* CaZn<sub>2</sub>Te<sub>3</sub> (No. 9), Li<sub>Ca</sub> defect: ML-DD-RSH-CAM (remark: further charges may be stable) transition level above valence band (0/-1) 0.3 eV
* Ge3Ir2O3 (R-3), Ir vacancy: ML-HSE06 (remark: further charges may be stable) transition level above valence band (0/-1) 0.3 eV
* K<sub>2</sub>ScAlAs<sub>4</sub>S<sub>10</sub> (No. 2), V<sub>Al</sub> defect: ML-r2SCAN+rVV10 with HSE06 band edges (remark: further charges may be stable) transition level above valence band (0/-1) 0.8 eV
* ZnIn<sub>2</sub>O<sub>4</sub> (No. 227), N<sub>O</sub> defect: ML-r2SCAN with HSE06 band edges (remark: further charges may be stable) transition level above valence band (0/-1) 2.1 eV
* Ni<sub>2</sub>FeSbO<sub>6</sub> (No. 146), Fe<sub>Ni</sub> defect: ML-HSE06 (remark: further charges may be stable) transition level above valence band (0/-1) 3.1 eV
* Zn<sub>2</sub>GeSe<sub>4</sub> (No. 62), Ge<sub>i</sub> defect: ML-r2SCAN with HSE06 band edges (remark: further charges may be stable) transition level above valence band (0/-1) 1.8 eV
* AgPH<sub>2</sub>Se<sub>4</sub> (No. 1), V<sub>H</sub> defect: ML-HSE06 (remark: further charges may be stable) transition level above valence band (0/-1) 0.9 eV
* Be<sub>2</sub>Si<sub>2</sub>AsP<sub>3</sub> (No. 5), B<sub>As</sub> defect: ML-r2SCAN with HSE06 band edges (remark: further charges may be stable) transition level above valence band (0/-1) 0.4 eV
* Zn3VLi4 (Pmn21), Li on Zn's site: ML-HSE06 (remark: further charges may be stable) transition level above valence band (0/-1) 0.2 eV
* Al(CN2)F (Cmcm), interstitial F: ML-HSE06 (remark: further charges may be stable) transition level above valence band (0/-1) 1.4 eV
* AgAlO<sub>2</sub> (No. 166), Ag<sub>Al</sub> defect: ML-r2SCAN with HSE06 band edges (remark: further charges may be stable) transition level above valence band (0/-1) 1.8 eV
* Zn<sub>3</sub>Al<sub>6</sub>SiP<sub>4</sub>Se<sub>8</sub> (No. 3), V<sub>Zn</sub> defect: ML-HSE06 (remark: further charges may be stable) transition level above valence band (0/-1) 0.8 eV
* BaGeTeO6 (P-6c2), N on O's site: ML-DD-RSH-CAM (remark: further charges may be stable) transition level above valence band (0/-1) 4.5 eV
* Si<sub>2</sub>Se<sub>3</sub>S (No. 8), V<sub>S</sub> defect: ML-HSE06 (remark: further charges may be stable) transition level above valence band (0/-1) 2.9 eV
* grossular (Ca<sub>3</sub>Al<sub>2</sub>Si<sub>3</sub>O<sub>12</sub>), Ti<sub>Al</sub> defect: ML-r2SCAN with HSE06 band edges (remark: further charges may be stable) transition level above valence band (0/-1) 6.3 eV
* Be<sub>2</sub>TeSe (No. 122), Br<sub>Se</sub> defect: ML-r2SCAN with HSE06 band edges (remark: further charges may be stable) transition level above valence band (0/-1) 2.9 eV